Predictions of a model fitted to DFT for possibly hypothetical materials (not calculations)

ML-HSE06+SOC run on GaAs0.4375P0.5625/AlP on InP(001) (remark: this method failed a lab check) finished: valence band step from AlP to GaAs0.4375P0.5625 = 0.7 eV
ML-r²SCAN+rVV10 with HSE06 band edges run on Sb (01-12)–monolayer GaTe interface (remark: this method failed a lab check) finished: electron barrier height = 0.6 eV
ML-r²SCAN run on film of Mo3Pt on amorphous SiO2 (remark: a learned potential made the glass; this method failed a lab check) finished: effective work function = 4.3 eV
ML-r²SCAN+rVV10 with HSE06 band edges run on Fd-3m ZnFe2O4(110) on P42/nmc ZrO2(001) finished: valence band step from ZrO2 to ZnFe2O4 = 1.3 eV
ML-r²SCAN run on Ti4CoSe2(023) surface (space group Cmcm) finished: surface energy = 1.2 J m-2
ML-r²SCAN+rVV10 run on BaSrLi4Sb4 (space group I4/mmm) (remark: without LO-TO splitting) finished: highest phonon wavenumber at q = 0 (without LO–TO splitting) = 346 cm-1
ML-HSE run on BaZrN2 (space group P4/nmm), selenium dopant on a nitrogen site (remark: further charges may be stable) finished: E(+/0) - E_VBM = 2.1 eV
ML-r²SCAN+rVV10 with HSE06 band edges run on InF3 (10-14) with a MnPt (110) overlayer (remark: this method failed a lab check) finished: electron barrier height = 1.3 eV